- Cs1 Cu3 Mg2 Sn2 Te8 [P-1]: ML-r2SCAN+rVV10 hole DOS mass mdh 1.53 m_e
- magnesium mercury telluride Mg3HgTe4 [P-4m2]: ML-r2SCAN+rVV10 vibrational free energy at 100 K 17.0 meV per atom
- TiTa2O7 [P63/mmc]: ML-r2SCAN magnetization M 0.000 μB/atom
- nickel titanium niobium oxide NiTiNbO6 [P4_2nm], at 300 K: ML-r2SCAN+U κ-weighted median phonon speed 3.60 km/s
- rubidium aluminum tungsten oxide RbAlW2O8 [P-3m1]: ML-DD-r2SCANH with spin-orbit coupling bandgap difference (lowest direct − fundamental, DD-r2SCANH) 0.032 eV
- nickel manganese carbide NiMn3C3 [R-3]: ML-r2SCAN elastic constant C44 99.6 GPa
- B10 Br2 H8 Mn1 N2 [Pban]: ML-r2SCAN+rVV10 width of the largest phonon bandgap 1424 cm^-1
- Ac1 H13 O11 P10 [P-1], (010) slab, from the bulk band edges: ML-r2SCAN+rVV10 EA 1.73 eV